Estimates from a network trained on simulations for real and hypothetical materials (not calculations):

compound; functional; remark; electron barrier [eV]
LaRu₂ (111) [Fd3̄m] on BaMg₂P₂ (0001) [P3̄m1]; ML-r2SCAN+rVV10 with HSE06 band edges; this method failed a lab check; 0.30